Estimated by a model fitted to DFT

[surrogate r2SCAN+rVV10] Pm-3m TmIn3(110) on F-43m ScPdSb(110) (remark: this method failed a lab check: work of separation): work of separation = 2.26 J/m²
[surrogate r2SCAN+rVV10] NbSe2(0001)/Fe3Al(110): work of separation = 1.85 J/m²
[surrogate r2SCAN+rVV10] LaPt2(111)/tetragonal YSi2(001): work of separation = 2.93 J/m²
[surrogate r2SCAN+rVV10] AuZn(111)/PtAl(111): work of separation = 2.89 J/m²
[surrogate r2SCAN+rVV10] Cmcm HfSi2(021) on P-3m1 Ag2F(01-11): work of separation = 1.77 J/m²
[surrogate r2SCAN+rVV10] NbPd3(001)/SrBi2Ta2O9(100) (remark: this method failed a lab check: work of separation): work of separation = 3.24 J/m²
[surrogate r2SCAN+rVV10] Li(110)/YbIn(111): work of separation = 1.66 J/m²
[surrogate r2SCAN+rVV10] Y-terminated YB2(11−21) with a K(110) overlayer (remark: this method has passed no lab check, and failed one on pairs that react): work of separation = 0.58 J/m²
[surrogate r2SCAN+rVV10] PrCd(111)/BiOBr(001) (remark: this method failed a lab check: work of separation): work of separation = 1.11 J/m²
[surrogate r2SCAN+rVV10] RhSi(001) with an In(101) overlayer (remark: this method has passed no lab check, and failed one on pairs that react): work of separation = 1.73 J/m²
[surrogate r2SCAN+rVV10] HfSiS(001)/BaSnO3(100) (remark: this method failed a lab check: work of separation): work of separation = 0.94 J/m²
[surrogate r2SCAN+rVV10] Nb2AlC(10-10)/body-centered cubic W(110): work of separation = 3.24 J/m²
[surrogate r2SCAN+rVV10] I4/mmm Ba2ZnN2(101) on R-3m RbTmS2(0001): work of separation = 0.97 J/m²
[surrogate r2SCAN+rVV10] I4/mmm K2HgO2(001) on P63mc GaN(11-20): work of separation = 0.76 J/m²
[surrogate r2SCAN+rVV10] P-6m2 MoP(10-11) on Fm-3m LuS(100): work of separation = 2.29 J/m²
[surrogate r2SCAN+rVV10] Cmcm CrB(111) on P63mc CdBr2(0001) [4H polytype] (remark: this method failed a lab check: work of separation): work of separation = 0.31 J/m²
[surrogate r2SCAN+rVV10] C2/m Ga2O3(100) on R-3m CuFeO2(01-12): work of separation = 1.76 J/m²
[surrogate r2SCAN+rVV10] Pm-3m TmTl(111) on Pm-3m LuMg(110): work of separation = 2 J/m²
[surrogate r2SCAN+rVV10] Pbcn Rh2S3(010) on F-43m BN(110): work of separation = 0.72 J/m²
[surrogate r2SCAN+rVV10] PdGa(111)/YB4(100): work of separation = 2.94 J/m²
[surrogate r2SCAN+rVV10] Cd(0001)/Cu2CdGeSe4(103) (remark: this method failed a lab check: work of separation): work of separation = 0.65 J/m²
[surrogate r2SCAN+rVV10] Cs2O(10-14)/Nb2Se9(001): work of separation = 0.54 J/m²
[surrogate r2SCAN+rVV10] NdCd(100)/GaSb(100) (remark: this method failed a lab check: work of separation): work of separation = 2.55 J/m²
[surrogate r2SCAN+rVV10] YZn(111)/Ca(111): work of separation = 1.56 J/m²
[surrogate r2SCAN+rVV10] cubic GeTe(100)/Ba2SnO4(001): work of separation = 0.78 J/m²
[surrogate r2SCAN+rVV10] I4/mmm NbGa3(101) on Fm-3m Pd(111): work of separation = 4 J/m²
[surrogate r2SCAN+rVV10] Ta2C(01-11)/LiCl(100) (remark: this method failed a lab check: work of separation): work of separation = 0.42 J/m²
[surrogate r2SCAN+rVV10] Al-terminated Nb2AlC(0001) with a Rh(111) overlayer (remark: this method has passed no lab check, and failed one on pairs that react): work of separation = 5.19 J/m²
[surrogate r2SCAN+rVV10] LiAlSi(100)/Cu2ZnGeTe4(001): work of separation = 1.8 J/m²
[surrogate r2SCAN+rVV10] Na2PtO2(001)/orthorhombic perovskite BaTiO3(010): work of separation = 0.7 J/m²
[surrogate r2SCAN+rVV10] Ti3AlC2(0001)/Li(100): work of separation = 1.82 J/m²
[surrogate r2SCAN+rVV10] ZrB12(111)/TiO2(101) (I41/amd) (remark: this method failed a lab check: work of separation): work of separation = 1.64 J/m²